# Properties predicted by machine learning for possibly hypothetical materials (not first-principles results)

We ran ML-DFT-HSE06 on monoclinic Ba₂Cu(AsO₄)₂ in C2/m and found that its electronic contribution to the dielectric constant is 2.84. When Al₀.₄₈Si₀.₂₇Hf₀.₂₅O₁.₁₉N₀.₃₈ glass is calculated with ML-r2SCAN+rVV10 (remark: a learned potential made the glass), the ΔE_form is -2.76 eV/atom. We ran ML-r2SCAN+rVV10 on rhombohedral LiCuNi₂V₂O₈ in R3̄m and found that its elastic shear modulus is 54 GPa. We ran ML-r2SCAN with HSE06 band edges on ZrZn₂ in contact with β-Ga₂O₃(001) (remark: this method failed a lab check) and found that its Schottky barrier Φ_n is -0.01 eV. When tetragonal VScZn₂ in P4/mmm is calculated with ML-DFT-r2SCAN, the plasma frequency ω_p is 2.65 eV. When VPt on Si(001), with segregated B is calculated with ML-DFT-r2SCAN, the interfacial energy σ is 0.46 J/m2. We ran ML-r2SCAN+rVV10 on amorphous Si57Zr30B13 oxynitride with 16% N (remark: a learned potential made the glass) and found that its E-modulus is 88 GPa. When the SiGe (Ge content 75%)/SiGe (Ge content 31.25%) heterojunction, pseudomorphic on Si₀.₉₃₇₅Sn₀.₀₆₂₅(001) is calculated with ML-HSE06+SOC (remark: this method failed a lab check), the conduction band offset (Si₀.₆₈₇₅Ge₀.₃₁₂₅ relative to Si₀.₂₅Ge₀.₇₅) is -0.22 eV. When Cmc21 ZrGeTe4(010) on P-1 HfZrO4(001) [baddeleyite (001)] is calculated with ML-r2SCAN+rVV10 with HSE06 band edges, the valence band offset (ZrGeTe₄ relative to HfZrO₄) is 3.26 eV. When Cu(001) on LaOCl(001) (matlockite structure) is calculated with ML-r2SCAN+rVV10 with HSE06 band edges, the Schottky barrier Φ_n is 1.57 eV. When monoclinic Na₃CuV₄O₁₂ in C2 is calculated with ML-DFT-r2SCAN, the B_0 is 46.0 GPa. When amorphous Al83Ta7Zr6Sc4 oxide is calculated with ML-r2SCAN+rVV10 (remark: a learned potential made the glass), the E-modulus is 154 GPa. When orthorhombic Y₂RhIn₃ in Pmm2 is calculated with ML-DFT-r2SCAN, the ΔE_f is -0.65 eV/atom. When InOBr in Pmmn is calculated with ML-r2SCAN+rVV10, the estimated E_g is 2.57 eV. We ran ML-DFT-r2SCAN on amorphous Si84Sc9Ta7 oxynitride with 18% N (remark: a learned potential made the glass) and found that its energy of formation per atom is -2.57 eV/atom. When the SiGe (Ge content 93.75%)/silicon heterojunction, pseudomorphic on Si₀.₉₃₇₅Sn₀.₀₆₂₅(110) is calculated with ML-HSE06+SOC (remark: this method failed a lab check), the valence band offset (Si₀.₀₆₂₅Ge₀.₉₃₇₅ relative to Si) is 0.86 eV. When tetragonal CsBa₂SnS₄Cl in I4/mcm is calculated with ML-r2SCAN+rVV10, the elastic shear modulus is 21.1 GPa. When In₂O₃-Al₂O₃-Ga₂O₃-ZnO glass (17.5 mol% Al₂O₃, 6.8 mol% Ga₂O₃ and 5.8 mol% ZnO, balance In₂O₃) is calculated with ML-r2SCAN with HSE06's shift (remark: a learned potential made the glass; this method failed a lab check), the estimated Tauc bandgap E_g is 2.38 eV. When monoclinic Ba₄SeS₃ in P2/m (temperature: 300) is calculated with ML-r2SCAN+rVV10, the mean κ_lat at 300 K with no phonon–isotope scattering (r2SCAN phonon BTE) is 4.7 W/m·K. We ran ML-r2SCAN with HSE06 band edges on Ge on Sm's site in Sm4Ge3S12 in R3c (remark: further charges may be stable; 4f levels left out) and found that its acceptor ionization energy (-1/0) is 0.96 eV. We ran ML-DFT-r2SCAN on tetragonal BaBr₄ in P4₂/m and found that its static k value is 13.3. When Hg0.3125Zn0.6875S/Zn0.6875Mg0.3125Se0.5625Te0.4375 on Ge(110) is calculated with ML-HSE06+SOC (remark: this method failed a lab check), the conduction band offset (Zn₀.₆₈₇₅Mg₀.₃₁₂₅Se₀.₅₆₂₅Te₀.₄₃₇₅ relative to Hg₀.₃₁₂₅Zn₀.₆₈₇₅S) is 0.90 eV. We ran ML-HSE06+SOC on the InGaSb (In content 18.75%)/In₀.₆₂₅Al₀.₃₇₅As₀.₅Sb₀.₅ heterojunction, pseudomorphic on In₀.₈₁₂₅Ga₀.₁₈₇₅P(001) (remark: this method failed a lab check) and found that its valence band offset (In₀.₁₈₇₅Ga₀.₈₁₂₅Sb relative to In₀.₆₂₅Al₀.₃₇₅As₀.₅Sb₀.₅) is 0.53 eV. We ran ML-r2SCAN+rVV10 on amorphous Lu53Si28Hf19 oxide (remark: a learned potential made the glass) and found that its E-modulus is 110 GPa.